ML-r²SCAN predicts that Sr4MgV3O12 [Im-3m] has a position of the lowest plasmon resonance of 1.4 eV.
ML-r²SCAN gives YRh$_{2}$Si$_{2}$ [I4/mmm] a position of the lowest plasmon resonance of 16.7 eV.
ML-r²SCAN gives CaSc4Mn3Ag9Ru [I4/mcm] a position of the lowest plasmon resonance of 10.6 eV.
ML-r²SCAN gives TaBi$_{7}$H$_{2}$ [C2/m] a position of the lowest plasmon resonance of 14.5 eV.
ML-r²SCAN predicts that Hf6Zr10Au3N3 [Cm] has a position of the lowest plasmon resonance of 15.6 eV.
ML-r²SCAN predicts that LaPtAgGe$_{2}$ [P4/nmm] has a position of the lowest plasmon resonance of 13.9 eV.
ML-r²SCAN gives Ag$_{3}$V$_{3}$Ir$_{2}$ [R32] a position of the lowest plasmon resonance of 11.4 eV.
ML-r²SCAN gives InAg2SnPt2 [I4mm] a position of the lowest plasmon resonance of 11.9 eV.
ML-r²SCAN predicts that Pd$_{8}$CuAg$_{2}$ [C2/m] has a position of the lowest plasmon resonance of 9.9 eV.
ML-r²SCAN predicts that Mg$_{2}$Pd$_{5}$Au [Pbam] has a position of the lowest plasmon resonance of 13.0 eV.
ML-r²SCAN predicts that Ni3P16Rh21 [R-3m] has a position of the lowest plasmon resonance of 21.8 eV.
ML-r²SCAN gives Sc$_{2}$Ni$_{3}$PdGe$_{4}$ [P$\bar{4}$m2] a position of the lowest plasmon resonance of 17.0 eV.
ML-r²SCAN gives V5Mn4Ru [P4/mmm] a position of the lowest plasmon resonance of 12.8 eV.
ML-r²SCAN predicts that Pd2Cu2Zn7 [Imm2] has a position of the lowest plasmon resonance of 12.6 eV.
ML-r²SCAN predicts that Rh$_{2}$IrSn$_{4}$ [C2/m] has a position of the lowest plasmon resonance of 15.9 eV.
ML-r²SCAN gives Sc6TcPd5 [Cmmm] a position of the lowest plasmon resonance of 11.1 eV.